Surrogate-model predictions

1. monoclinic HfO2, nearest-neighbor pair of an extra, interstitial N atom and substitutional Se on the O sublattice: surrogate HSE06 (remark: shallow levels aren't counted) distance of the +4/+3 level below the conduction band 4.55 eV
2. α-quartz SiO2 (space group P3221), O atom at an interstitial site beside a Be interstitial: ML-HSE06 (remark: shallow levels aren't counted) E_C − ε(-1/-2) 0.79 eV
3. monoclinic ZrO2, hafnium substituting for zirconium paired with substitutional tungsten on the zirconium sublattice: estimated HSE06 (remark: shallow levels aren't counted) energy of the 0/-1 transition below the conduction band bottom 0.38 eV
4. HfZrO4 (space group Pc), nearest-neighbor pair of interstitial H and B replacing a Zr atom, an ordered alloy: ML-predicted HSE06 (remark: shallow levels aren't counted) energy of the +2/+1 transition below the conduction band bottom 4.84 eV
5. 3C-SiC (space group F-43m), complex of an extra, interstitial H atom and a Ni interstitial: estimated HSE06 (remark: shallow levels aren't counted) +2/+1 level below the conduction band minimum 2.22 eV
6. diamond-cubic Ge, In on the Ge sublattice and a single Be interstitial side by side: ML-predicted HSE06 (remark: shallow levels aren't counted) transition level below conduction band (+1/-1) 0.06 eV